{"compound": "Na4Ti6V2Cl17F5", "space_group": "P2221", "method": "ML-r²SCAN+U+rVV10 shifted to the HSE06 gap", "birefringence in the long-wavelength limit": 0.062}
{"compound": "Rb₂SiOSe₂", "space_group": "C2/m", "method": "ML-r²SCAN+rVV10 shifted to the HSE06 gap", "birefringence in the long-wavelength limit": 0.186}
{"compound": "Ca₃MgPtO₆", "space_group": "R-3c", "method": "ML-r²SCAN shifted to the HSE06 gap", "birefringence in the long-wavelength limit": 0.068}
{"compound": "RbCaPuBr6", "space_group": "P-31c", "method": "ML-r²SCAN+U shifted to the HSE06 gap", "birefringence in the long-wavelength limit": 0.0171}
{"compound": "Ca₂Al₆O₁₁", "space_group": "Pnnm", "method": "ML-r²SCAN shifted to the HSE06 gap", "birefringence in the long-wavelength limit": 0.0119}
{"compound": "Na₃IrO₄", "space_group": "C2/m", "method": "ML-r²SCAN shifted to the HSE06 gap", "birefringence in the long-wavelength limit": 0.50}
{"compound": "CsEuMo₂O₈", "space_group": "P3₁21", "method": "ML-r²SCAN shifted to the HSE06 gap", "birefringence in the long-wavelength limit": 0.0128}
{"compound": "Tl₃Sr₂USe₆", "space_group": "C2/m", "method": "ML-r²SCAN+rVV10 shifted to the HSE06 gap", "birefringence in the long-wavelength limit": 0.098}
{"compound": "Cu₄OF₆", "space_group": "R3m", "method": "ML-r²SCAN+U shifted to the HSE06 gap", "birefringence in the long-wavelength limit": 0.068}
{"compound": "Y2CoCrO6", "space_group": "P21/c", "method": "ML-r²SCAN+U shifted to the HSE06 gap", "birefringence in the long-wavelength limit": 0.038}
{"compound": "K2UO2F4", "space_group": "C2/m", "method": "ML-r²SCAN shifted to the HSE06 gap + spin-orbit coupling", "birefringence in the long-wavelength limit": 0.162}
{"compound": "AgBi₃As₂Se₂", "space_group": "P-4m2", "method": "ML-r²SCAN shifted to the HSE06 gap", "birefringence in the long-wavelength limit": 0.41}
{"compound": "Rb₂HgSiTe₄", "space_group": "C2", "method": "ML-r²SCAN+rVV10 shifted to the HSE06 gap", "birefringence in the long-wavelength limit": 0.35}
{"compound": "Na(NO3)2", "space_group": "C2/c", "method": "ML-r²SCAN+rVV10 shifted to the HSE06 gap", "birefringence in the long-wavelength limit": 1.29}
{"compound": "FrMgGaF₆", "space_group": "Imma", "method": "ML-r²SCAN shifted to the HSE06 gap", "birefringence in the long-wavelength limit": 0.0042}
{"compound": "Nb3Tc3Te4S4Cl2", "space_group": "R3c", "method": "ML-r²SCAN+rVV10 shifted to the HSE06 gap", "birefringence in the long-wavelength limit": 0.59}
{"compound": "Ca₃Mn₂Ni₆O₁₁", "space_group": "P4/mmm", "method": "ML-r²SCAN+U shifted to the HSE06 gap", "birefringence in the long-wavelength limit": 0.052}
{"compound": "YNbO₄", "space_group": "P2/c", "method": "ML-r²SCAN shifted to the HSE06 gap", "birefringence in the long-wavelength limit": 0.118}
{"compound": "Lu₃AsS₆", "space_group": "Cmc2₁", "method": "ML-r²SCAN shifted to the HSE06 gap + spin-orbit coupling", "birefringence in the long-wavelength limit": 0.123}
{"compound": "RbNaSnBr₆", "space_group": "P312", "method": "ML-r²SCAN+rVV10 shifted to the HSE06 gap", "birefringence in the long-wavelength limit": 0.0060}
{"compound": "LiY₂Cl₇", "space_group": "P-1", "method": "ML-r²SCAN+rVV10 shifted to the HSE06 gap", "birefringence in the long-wavelength limit": 0.037}
{"compound": "O₈H₁₆N₄Sn₂", "space_group": "C2/c", "method": "ML-r²SCAN+rVV10 shifted to the HSE06 gap", "birefringence in the long-wavelength limit": 0.035}
{"compound": "Ca₃Sc₂WO₉", "space_group": "Immm", "method": "ML-r²SCAN shifted to the HSE06 gap", "birefringence in the long-wavelength limit": 0.0219}
{"compound": "Tl2Sr2O5", "space_group": "Pnma", "method": "ML-r²SCAN shifted to the HSE06 gap", "birefringence in the long-wavelength limit": 0.090}